This document contains no calculations or measurements, only machine-learned estimates of what each named method would give. Some random noise has been added.

The entry for a vacancy left by a missing O atom directly beside P on the La sublattice in rhombohedral LaAlO3 (remark: all defects neutral) records the estimated HSE06 defect-defect binding energy as about 0.8 eV.
This section concerns S on a host lattice site sitting between the Bi film and the Ge(111) surface (remark: an idealized interface), whose interfacial segregation energy in estimated r2SCAN is about -1.8 eV.
The cluster binding energy (isolated neutral vacancy and dopants minus the neutral cluster) obtained with estimated HSE06 for the Sn2BV complex in Ge is 1.0 eV.
What does estimated r2SCAN give for the dopant segregation energy of interstitial Ta at the interface of amorphous Tb2O3 on Si(001) (remark: an idealized interface; a learned potential made the glass)? -6.0 eV.
Q: What is the estimated r2SCAN+rVV10 relaxed work of separation (impurity left on the energetically preferred surface) for a layer of Mo(110) on a substrate of La2O3(0001) (A-type sesquioxide structure) with H at a dose of 2.8e14 cm^-2 sandwiched between them (remark: this method failed a lab check: a work of adhesion's change between two substrates)? A: about 1.6 J/m².
Within estimated r2SCAN+rVV10, the relaxed separation energy per unit area for the La(111)-on-PdSi(011) (MnP structure) interface carrying a sheet density of 3.4e14 Mg atoms per cm² (remark: this method has passed no lab check, and failed one on pairs that react) comes to 2.9 J/m2.
With exchange and correlation described by estimated r2SCAN, the interface segregation energy (referenced to the dopant inside the semiconductor, negative if the best interface site attracts it) for one Al atom in an interstitial position where ZrGe meets Ge(111) (remark: an idealized interface) is -2.1 eV.
In the estimated r2SCAN description of the B-on-Si substitution sitting between the Hf2Si film and the SiGe(001) surface (remark: an idealized interface), the interface segregation energy (lowest-energy interface site minus semiconductor bulk site) is -1.1 eV.
For an interface holding F at a dose of 8.8e14 cm^-2 between Ca(111) and ScB2(10-11) (aluminium diboride structure) (remark: not checked against measurements), estimated r2SCAN gives the relaxed film-substrate work of separation as 1.62 J/m².
Estimated neutral-state binding energy for ZnSe (F-43m) with interstitial Hf sitting right next to the O-on-Se substitution (estimated HSE06): about 1.75 eV.
For a system consisting of Sn(100) on Si3N4(0001) (β-silicon nitride structure) with 1.25 ML of Zr trapped beneath the film (remark: this method failed its lab check), the estimated r2SCAN+rVV10 relaxed separation work is about 2.7 J/m².
